Calculated results with some random noise added

1. monoclinic Ga2O3, Ti_Ga-Li_Ga associate: approximate DFT-HSE06 complex binding energy (Li_Ga^1- + Ti_Ga^1+ -> (Li_Ga-Ti_Ga)^0, positive means attraction) 1.04 eV
2. HfO2 (Pca21), F on O's site next to N on O's site: approximate DFT-HSE06 complex binding energy (F_O^1- + N_O^1- -> (F_O-N_O)^2-, positive means attraction) -0.27 eV
3. sapphire (Al2O3), Ga_Al-Cl_O associate: approximate DFT-HSE06 complex binding energy (neutral pair from neutral constituents, positive means attraction) 1.64 eV
4. C-type Sc2O3, V_Sc-N_O associate: approximate DFT-HSE06 complex binding energy (N_O^1- + V_Sc^3- -> (N_O-V_Sc)^4-, positive means attraction) -1.27 eV
5. beta-Si3N4, V_Si-C_Si associate: approximate DFT-HSE06 (remark: C_Si–v_Si can rearrange into a lower defect; v_Si can rearrange into a lower defect) complex binding energy (C_Si^0 + V_Si^0 -> (C_Si-V_Si)^0, positive means attraction) 2.48 eV
6. quartz (SiO2) (P3221), H_i-Ge_Si associate: approximate DFT-HSE06 complex binding energy (neutral pair from neutral constituents, positive means attraction) 0.54 eV
7. HfZrO4 (Pc), Ga on Hf's site next to La on Hf's site, an ordered alloy: approximate DFT-HSE06 (remark: the host may rearrange around Ga_Hf–La_Hf(0)) complex binding energy (neutral pair from neutral constituents, positive means attraction) 2.07 eV
8. diamond-cubic Ge (Fd-3m), Si on Ge's site next to interstitial F: approximate DFT-HSE06 complex binding energy (Si_Ge^0 + F_i^1- -> (Si_Ge-F_i)^1-, positive means attraction) -0.16 eV
9. diamond cubic Si, Te_Si-Ga_Si associate: approximate DFT-HSE06 complex binding energy (neutral pair from neutral constituents, positive means attraction) 2.01 eV
10. wurtzite GaN, Ga_i-B_Ga associate: approximate DFT-HSE06 (remark: B_Ga–Ga_i(+3) has rearranged away from the named sites) complex binding energy (EF at midgap, positive means attraction) 3.24 eV
11. Cu2O (Pn-3m), V_O-Mg_Cu associate: approximate DFT-HSE06 (remark: Mg_Cu–v_O(0) has rearranged away from the named sites) complex binding energy (Mg_Cu^0 + V_O^0 -> (Mg_Cu-V_O)^0, positive means attraction) 0.35 eV
12. InGaZnO4 (P2/m), O_i-Hf_In associate, an ordered alloy: approximate DFT-HSE06 complex binding energy (Hf_In^1+ + O_i^1+ -> (Hf_In-O_i)^2+, positive means attraction) -0.14 eV
13. cassiterite (SnO2), In_Sn-F_O associate: approximate DFT-HSE06 complex binding energy (EF at the CBM, positive means attraction) 1.06 eV
14. wurtzite AlN, Ge_Al-C_N associate: approximate DFT-HSE06 complex binding energy (EF at midgap, positive means attraction) 1.08 eV
15. zinc-blende Si0.5Ge0.5, O_i-As_Si associate, an ordered alloy: approximate DFT-HSE06 (remark: As_Si–O_i(+1) can rearrange into a lower defect) complex binding energy (neutral pair from neutral constituents, positive means attraction) 0.55 eV
16. C (Fd-3m), O on C's site next to interstitial C: approximate DFT-HSE06 complex binding energy (EF at the CBM, positive means attraction) 6.89 eV